ML-r2SCAN+rVV10 gives rhombohedral AlAg2TlI6 (No. 148) a m_h of 1.51 m0.
ML-r²SCAN gives a (0001) slab of hexagonal Ir3Co (No. 194) a surface formation energy of 2.32 J m-2.